Estimated by a model fitted to DFT

| compound | method | remark | work of separation [J/m²] |
|---|---|---|---|
| NbRh₃(110)/AuSn₄(010) | ML-r2SCAN+rVV10 | - | 3.4 |
| NbP(001)/Zr₂Si(001) | ML-r2SCAN+rVV10 | - | 4.7 |
| AgInSe₂(101)/La₂TiO₅(001) | ML-r2SCAN+rVV10 | - | 0.9 |
| Pbcn Rh2S3(010) on Pca21 ZrO2(100) | ML-r2SCAN+rVV10 | - | 0.6 |
| Fm-3m Cu(110) on P63/mmc Ta3AlC2(0001) | ML-r2SCAN+rVV10 | - | 4 |
| Pnnm PtGe2(110) on R-3m TlBiTe2(01-12) | ML-r2SCAN+rVV10 | this method failed a lab check: work of separation | 0.7 |
| Ce(001)/rock salt-type MgO(110) interface | ML-r2SCAN+rVV10 | this method failed a lab check: a work of adhesion's change between two substrates | 2.2 |
| Ni₅Ge₃(100)/hexagonal NbN(101̄0) | ML-r2SCAN+rVV10 | - | 2.5 |
| ZrRu(100)/β-W(100) | ML-r2SCAN+rVV10 | - | 5.7 |
| LuRh₂(110)/SrPd₅(101̄0) | ML-r2SCAN+rVV10 | - | 3.8 |
| KF(100)/Rb₂PbCl₆(111) | ML-r2SCAN+rVV10 | - | 0.3 |
| SrMg₂As₂(101̄1)/BaHCl(101) | ML-r2SCAN+rVV10 | - | 0.7 |
| PdTe₂(0001)/Y₃Ge₄(001) | ML-r2SCAN+rVV10 | - | 1.4 |
| Fm-3m Pt(100) on Pnnm FeSe2(001) | ML-r2SCAN+rVV10 | this method failed a lab check: work of separation | 2.7 |
| Pnma PtSi(011) on Pm-3m LaSn3(111) | ML-r2SCAN+rVV10 | - | 1.9 |
| ZnO₂H₂(001)/CsPbF₃(110) | ML-r2SCAN+rVV10 | - | 0.6 |
| MnAs(101̄0)/V₂AlC(0001) | ML-r2SCAN+rVV10 | - | 3.1 |
| Cu₂GeTe₃(010)/Ag₂BaGeS₄(110) | ML-r2SCAN+rVV10 | this method failed a lab check: work of separation | 0.6 |
| Ba₃SnO(110)/TbNiSb(110) | ML-r2SCAN+rVV10 | this method failed a lab check: work of separation | 1.1 |
| BeTe(110)/Li₂O(111) | ML-r2SCAN+rVV10 | - | 0.2 |
| In(101)/FeB-type ZrSi(111) interface | ML-r2SCAN+rVV10 | this method has passed no lab check, and failed one on pairs that react | 1.6 |
| Fe₃Al(110)/VIr₃(100) | ML-r2SCAN+rVV10 | - | 5.4 |
| Mg₃NF₃(100)/Ba₂ZnO₃(001) | ML-r2SCAN+rVV10 | - | 1 |
| KYS₂(101̄4)/Ba₂CaWO₆(110) | ML-r2SCAN+rVV10 | - | 1.3 |
| TiAl(001)/SrZn₂P₂(101̄1) | ML-r2SCAN+rVV10 | this method failed a lab check: work of separation | 2.8 |
| Pa-3 RuSe2(100) on F-43m AlSb(100) | ML-r2SCAN+rVV10 | - | 1.7 |
| Au(110)/Ti₅Se₄(100) | ML-r2SCAN+rVV10 | - | 1.6 |
| RuAl(110)/N-terminated ε-Fe2N-type Ta₂N(1̄21̄1) interface | ML-r2SCAN+rVV10 | this method has passed no lab check, and failed one on pairs that react | 4 |
| Ni₃B(001)/ZrPtGe(001) | ML-r2SCAN+rVV10 | - | 3.9 |